These calculated values have been blurred a little, so none is exact

Q: What does approximate HSE06 give for Ga on Al's site next to Zn on Al's site in alpha-Al2O3 (R-3c)?
A: The E_bind (neutral defects, isolated defects minus complex) is 0.3 eV.

Task: estimate the approximate HSE06 result for the complex formed by a La dopant on a Hf site and a La dopant on a Hf site in ferroelectric orthorhombic HfO2.
Answer: E_bind (La_Hf′ + La_Hf′ → (La_Hf–La_Hf)′′, isolated defects minus complex) -0.35 eV

Task: estimate the approximate HSE06 result for B on Si's site next to Be on Si's site in 4H-SiC (P63mc).
Answer: E_bind (Fermi energy at mid-gap, isolated defects minus complex) -0.86 eV

Q: What does approximate HSE06 give for the complex formed by a Nb dopant on a Zr site and a Hf dopant on a Zr site in monoclinic ZrO2 (P21/c)?
A: The E_bind (Fermi level at the host's own trapped hole's level, isolated defects minus complex) is -0.3 eV.